README: all listed values are machine-learned estimates of what the stated method would give and should not be cited as calculations or measurements. Some random noise has been added.

For the Au–Fe complex (Au_i–Fe_i) in germanium, the pair binding energy (energy cost of separating the pair) for neutral pair from neutral constituents expected from ML-hybrid DFT (HSE06) is about 0.7 eV.
For a Ni-for-Ge substitution neighboring a Sc-for-Ge substitution in zincblende SiGe (an ordered alloy), the E_b (neutral pair from neutral constituents, isolated defects minus complex) expected from ML-hybrid DFT (HSE06) is about 0.9 eV.
ML-hybrid DFT (HSE06) | Hf on Ge's site next to interstitial Pt in diamond-cubic Ge (Fd-3m) | E_bind (positive = bound) for neutral pair from neutral constituents | about 2.62 eV
The ML-hybrid DFT (HSE06) prediction for the total binding energy (fully separated minus clustered, neutral charge states throughout) of the dopant-decorated vacancy SeBV in diamond cubic Si is about 3.6 eV.
The predicted binding energy of the complex (neutral pair from neutral constituents, positive if bound) for the F-Sc pair (F_Si–Sc_Si) in diamond cubic Si, using ML-hybrid DFT (HSE06), is 3.6 eV.
The ML-hybrid DFT (HSE06) result for the binding energy (positive if they attract) (between neutral defects) of substitutional cadmium next to substitutional sodium (Cd$_\text{Si}$–Na$_\text{Si}$) in Si is about 2.10 eV.
System: the platinum–iron complex (Pt(Ge)–Fe(Ge)) in zinc-blende SiGe (ordered mixed crystal); functional: ML-hybrid DFT (HSE06); pair binding energy (isolated defects minus complex) for neutral pair from neutral constituents: 0.14 eV.
Method: ML-hybrid DFT (HSE06); property: complex binding energy for neutral defects (> 0 is attractive); structure: an In atom occupying a Ge lattice site neighboring Li at an interstitial site in zinc-blende SiGe (F$\bar{4}$3m, No. 216, compositionally ordered alloy); value: about 1.45 eV.
[ML-hybrid DFT (HSE06)] The binding energy Eb for neutral defects (isolated defects minus complex) for a complex of substitutional Nb and substitutional Nb in Ge is about 0.84 eV.
When a Li_{i}-Ti_{i} pair in elemental silicon is treated with ML-hybrid DFT (HSE06), the complex binding energy for neutral pair from neutral constituents (> 0 is attractive) is 0.7 eV.
Q: What is the ML-hybrid DFT (HSE06) interstitial trapping energy for an extra sodium atom between lattice sites held at a monovacancy with one Al substituted in its first shell in diamond-cubic germanium (remark: all defects neutral)? A: 1.54 eV.
ML-hybrid DFT (HSE06) | interstitial silver bound to a vacancy whose nearest neighbours include four P in α-Ge | interstitial detachment energy (cost of moving the added interstitial far from the cluster, all species neutral) | 4.0 eV
For O on Si's site next to interstitial Hf in zinc-blende SiGe (F-43m, an ordered alloy), ML-hybrid DFT (HSE06) gives the E$_{bind}$ (isolated defects minus complex) for neutral defects as 3.5 eV.
When As on Si's site next to Sb on Ge's site in zinc-blende SiGe (F-43m, an ordered alloy) is treated with ML-hybrid DFT (HSE06), the E_bind for neutral defects (> 0 is attractive) is 0.0 eV.
